junction between In$_{0.8125}$Ga$_{0.1875}$As and In$_{0.8125}$Al$_{0.1875}$Sb, coherently strained to (001)-oriented InAs by ML-HSE06+SOC (remark: this method failed a lab check) => hole barrier from the first layer into the second -0.74 eV
junction between AlSb and Al$_{0.5625}$Ga$_{0.4375}$As$_{0.125}$Sb$_{0.875}$, coherently strained to (110)-oriented InP by ML-HSE06+SOC (remark: this method failed a lab check) => hole barrier from the first layer into the second -0.09 eV
InSb/In0.6875Al0.125Ga0.1875Sb on ZnTe(001) by ML-HSE06+SOC (remark: this method failed a lab check) => hole barrier from the first layer into the second 0.14 eV
junction between GaAs$_{0.0625}$Sb$_{0.9375}$ and InAs$_{0.5}$P$_{0.5}$, coherently strained to (001)-oriented AlAs$_{0.375}$Sb$_{0.625}$ by ML-HSE06+SOC (remark: this method failed a lab check) => hole barrier from the first layer into the second 0.85 eV
junction between Hg$_{0.25}$Mg$_{0.75}$Te and CdS$_{0.1875}$Se$_{0.0625}$Te$_{0.75}$, coherently strained to (110)-oriented MgTe by ML-HSE06+SOC (remark: this method failed a lab check) => hole barrier from the first layer into the second -0.21 eV
junction between In$_{0.5}$Al$_{0.5}$As and InAs$_{0.375}$P$_{0.375}$Sb$_{0.25}$, coherently strained to (001)-oriented In$_{0.125}$Al$_{0.875}$As by ML-HSE06+SOC (remark: this method failed a lab check) => hole barrier from the first layer into the second -0.65 eV
In0.5Ga0.5P/Al0.375Ga0.625As on Ge(001) by ML-HSE06+SOC (remark: this method failed a lab check) => hole barrier from the first layer into the second -0.26 eV
junction between GaAs and Si$_{0.09375}$Ge$_{0.90625}$, coherently strained to (001)-oriented GaAs by ML-HSE06+SOC (remark: this method failed a lab check) => hole barrier from the first layer into the second -0.50 eV
junction between In$_{0.1875}$Ga$_{0.8125}$P$_{0.625}$Sb$_{0.375}$ and Si$_{0.75}$Ge$_{0.25}$, coherently strained to (001)-oriented Ge by ML-HSE06+SOC (remark: this method failed a lab check) => hole barrier from the first layer into the second 0.27 eV
junction between GaAs and In$_{0.0625}$Al$_{0.8125}$Ga$_{0.125}$As$_{0.4375}$P$_{0.5625}$, coherently strained to (001)-oriented AlAs$_{0.3125}$P$_{0.6875}$ by ML-HSE06+SOC (remark: this method failed a lab check) => hole barrier from the first layer into the second 0.81 eV
junction between In$_{0.875}$Al$_{0.125}$As$_{0.1875}$P$_{0.8125}$ and Hg$_{0.1875}$Cd$_{0.8125}$S, coherently strained to (110)-oriented Cd$_{0.625}$Mg$_{0.375}$S by ML-HSE06+SOC (remark: this method failed a lab check) => hole barrier from the first layer into the second 0.84 eV
junction between In$_{0.4375}$Ga$_{0.5625}$As and AlAs$_{0.6875}$Sb$_{0.3125}$, coherently strained to (001)-oriented InP by ML-HSE06+SOC (remark: this method failed a lab check) => hole barrier from the first layer into the second 0.14 eV